Estimated by a model fitted to DFT

Ge (Fd-3m), Se migration by the interstitial mechanism, diamond-cubic, charge -2
functional: ML-estimated r2SCAN meta-GGA
migration barrier: 1.06 eV

GaP, Geᵢ migration, charge state 0
functional: surrogate r2SCAN meta-GGA
migration barrier: 0.74 eV

CaF₂ (Fm3̄m), Ptᵢ migration, fluorite-type, charge state +1
functional: estimated HSE06 hybrid DFT
migration barrier: 1.64 eV

YOF (R3̄m), Auᵢ migration, rhombohedral, charge state -1
functional: estimated r2SCAN meta-GGA
migration barrier: 1.37 eV

ZrO2 (P21/c), vanadium migration by the interstitial mechanism, monoclinic, charge +2
functional: estimated r2SCAN meta-GGA
migration barrier: 2.66 eV

In₂O₃ (Ia3̄), diffusion of the Sr_{In}-v_{In} complex, bixbyite, charge state -4
functional: ML-r2SCAN meta-GGA
migration barrier: 2.26 eV

Al₂O₃ (C2/m), diffusion of the W_{Al}-v_{Al} complex, θ-phase, charge state -2
functional: estimated HSE06 hybrid DFT
migration barrier: 2.91 eV

Y2O3 (Ia-3), Na migration by the interstitial mechanism, bixbyite, charge +1
functional: estimated r2SCAN meta-GGA
migration barrier: 1.27 eV

SiC (F4̄3m), diffusion of the As_{C}-v_{C} complex, 3C, charge state +1
functional: ML-estimated HSE06 hybrid DFT
migration barrier: 4.92 eV

Al₅Y₃O₁₂ (Ia3̄d), Teᵢ migration, garnet, charge state +2
functional: ML-estimated r2SCAN meta-GGA
migration barrier: 1.21 eV

TiO₂ (P4₂/mnm), Gaᵢ migration, rutile, charge state +1
functional: ML-r2SCAN meta-GGA
migration barrier: 0.71 eV

AlN (P63mc), Cl migration by the vacancy mechanism, wurtzite, on N's site, paired with a vacancy of N, charge +3
functional: surrogate r2SCAN meta-GGA
migration barrier: 4.5 eV